Read every value below as a machine-learned estimate of what the stated method would give, not as a calculation or measurement. Some random noise has been added.

Evaluating the association energy for neutral defects (energy released on pairing) for yttrium replacing germanium adjacent to scandium at an interstitial site in zinc-blende SiGe (an ordered alloy) with ML-predicted HSE gives 2.7 eV.
For a system consisting of interstitial S held at the vacancy-centred TeV cluster in Ge (remark: all defects neutral), the ML-predicted HSE interstitial trapping energy is 3.2 eV.
As for Cd on Ge's site next to Ni on Ge's site in diamond-cubic Ge (Fd-3m), the pair binding energy for neutral pair from neutral constituents (energy cost of separating the pair) with ML-predicted HSE comes out at about 0.8 eV.
Our ML-predicted HSE estimate of the binding energy (positive if they attract) (between neutral defects) for the complex formed by a bismuth-on-germanium substitution and a ruthenium-on-germanium substitution in zinc blende Si<sub>0.5</sub>Ge<sub>0.5</sub> (F-43m, #216, ordered arrangement of the alloy atoms) is about 1.4 eV.
Note on a single Zn interstitial added to a single MgV defect in germanium (Ge): capture energy (drop in energy on adding one neutral interstitial to the neutral cluster) with ML-predicted HSE is about 2.8 eV.
The value we adopt for the ML-predicted HSE E_bind (neutral defects, isolated defects minus complex) of Ga_Si–Re_Ge in zinc blende SiGe (ordered alloy) is -0.2 eV.
For the vacancy-centred In2C2V cluster in Ge (germanium), the total binding energy (fully separated minus clustered, neutral charge states throughout) expected from ML-predicted HSE is about 2.0 eV.
We consider the dopant-decorated vacancy Te3MgV in Ge (remark: all defects neutral), for which the ML-predicted HSE overall binding energy is 8.4 eV.
For reference, the ML-predicted HSE binding energy for neutral defects (positive = bound) for Ca on Ge's site next to N on Ge's site in diamond-cubic Ge (Fd-3m) is 2.7 eV.
We report the ML-predicted HSE binding energy (positive if they attract) (between neutral defects) for a Bi–Pd defect pair (BiGe–PdGe) in zinc-blende Si0.5Ge0.5 (atomically ordered alloy) as about 1.4 eV.
Q: What is the ML-predicted HSE incremental interstitial binding energy for Sc at an interstitial site added to a complex of one vacancy and four In on adjoining lattice sites in elemental silicon-I (remark: all defects neutral)? A: 1.4 eV.
Within the ML-predicted HSE approximation, the overall binding energy for the N3PV cluster in germanium (remark: all defects neutral) takes the value 7.3 eV.
With exchange and correlation described by ML-predicted HSE, the binding energy (positive if they attract) (between neutral defects) for the (Bi_Si + Sb_Si) complex in zinc-blende SiGe (ordered alloy) is 0.3 eV.
For reference, the ML-predicted HSE E<sub>b</sub> (isolated defects minus complex) for neutral defects for a substitutional lithium atom next to a substitutional yttrium atom in germanium is 2.33 eV.
The value we adopt for the ML-predicted HSE E$_b$ (isolated defects minus complex) for neutral defects of substitutional rhenium next to scandium at an interstitial site in elemental silicon (Si) is 2.0 eV.
Applied to Clᵢ–Y_Ge in α-germanium, ML-predicted HSE gives the binding energy (positive if they attract) (between neutral defects) as 2.1 eV.
Our ML-predicted HSE estimate of the complex binding energy (positive means attraction) for neutral defects for the Mn-Sb pair (Mn<sub>Si</sub>–Sb<sub>Ge</sub>) in zinc-blende Si<sub>0.5</sub>Ge<sub>0.5</sub> (F-43m, ordered alloy) is 2.0 eV.
